According to ML-r²SCAN, V16S31 [R3m] has a bulk modulus B_0 of 43.9 GPa. According to ML-r²SCAN, Mg2Cd4In3Ag3S12 [P-4, tetragonal] has an optical dielectric constant of 5.58. At the ML-r2SCAN+rVV10 level, Ta2Se (001)/AgAlTe2 (110) (remark: this method failed a lab check) shows a work of interfacial separation of 0.26 J/m^2. According to ML-r²SCAN, Ca3AlN3 [P21/c, monoclinic] has a bulk modulus B_0 of 102 GPa. According to ML-r2SCAN with HSE06's shift, Hf11.2Zr10.5Mg9La6.7O62.5 glass (remark: a learned potential made the glass; this method failed a lab check) has a predicted Tauc gap of 5.39 eV. According to ML-r2SCAN+rVV10, GeTeSe glass (atomic ratio Ge:Te:Se = 2:44:54) (remark: a learned potential made the glass) has a Young's modulus of 16.1 GPa. At the ML-r²SCAN level, K3NdSb2O6 [P-3m1, trigonal] (remark: without LO-TO splitting) shows a highest phonon wavenumber at q = 0 (without LO–TO splitting) of 767 cm⁻¹. According to ML-r²SCAN, spinel Lu2MnSe4 has an E_f of -1.78 eV atom⁻¹. According to ML-r2SCAN+U, the (001) surface of Rh2GeO5 [P-1] (from the bulk band edges) has an IP of 6.09 eV. According to ML-r²SCAN, the (111) surface of Bi2NiSnO6 [Cc] (from the bulk band edges) has an IP of 5.62 eV. According to ML-r2SCAN+rVV10, Mg (0001) bonded to β-NaFeO2-type LiGaO2 (100) (remark: this method failed a lab check) has a work of separation (WoS) of 1.84 J/m^2. At the ML-r2SCAN+U level, BeSc2WO6 [P1, triclinic] shows an effective mass of electrons of 5.4 m0.